Estimates, from a fitted model

Each compound, then its ML-estimated CTE [10⁻⁶/K]
Al2.01TiO1.82F4.18H0.43 (Pnma), 7.9
Sn0.77Al0.23O2, 4.7
Mg3Mo2O9, 10.2
CeGeO4, 5.9
KSn2SbO6, 9.6
RbSr2Pd2F9, 16.9
OsSeO, 7.1
Sb0.8Ga0.2, 12.4
CaLa2S2O8, 12.3
V7Os (I4/mmm, #139), 7.9
Cd5FO12Sb3, 10.9
Si3Rh2Br18, 28.7
NH4H2AsS4, 26.0
PrLu3InCoO9, 9.2
NaCd2InSe4, 8.4
Sr11Eu6Y2As2O28, 9.1
Te2ZnAs2O10, 12.6
Ca5Ga6Ru2O18, 7.1
Zr4Bi2TeC2Se2, 11.4
Al4CoNiO8, 8.3
Cd2Ir2O7, 5.7
Cu3Ga4HO12, 7.9
Hf3Si, 8.2
Yb12GeO20, 8.5
KAlGeO4, 11.5
CdAl4O7, 3.9
RbLi3Si6, 18.4
Na2Cu2SO6, 14.9